Estimates, from a fitted model

Columns: ML-estimated volume per atom V₀ [Å³]; ML-estimated bulk modulus B [GPa]
orthorhombic Nb2Rb5Si9S4 (Immm, no. 71) 25.5 37.2
H10SiN2O4 7.98 26.2
MgMnKF6 13.65 55
Ba2Lu(FeO2)4 13.90 105
Li3Er0.99La0.01N6O18 11.94 26.4
TaTeH3NOF9 12.95 16.3
Hg3HfDy3S2Br15 30.5 20.8
Eu4Si2Se3O7 15.77 106
SrCr0.95V0.05O4 14.34 66
Cs4P3BiSe7 34.3 15.5
Y6Fe13Pb 17.13 96
Cu2RbKSe4 26.5 21.9
Al3As2H14S15F3 16.15 15.3
SOBr4 29.9 7.6
H0.2Tc0.8 11.92 280
SnSbF7 15.51 18.8
CaBiCO4Cl0.4F0.6 13.19 79
Cd3FeAlO6 (R-3c) 11.87 165
C7H9BrCuO 10.65 11.8
BiS0.1Te0.9I 36.5 20.6
Cs2NaNdF5.1Cl0.9 21.3 33.2
Si0.9Pd0.1As2 21.8 47.1
Hg2AlSbBr4 32.3 16.3
Cs0.5K1.5Ca3Si3O10 14.36 76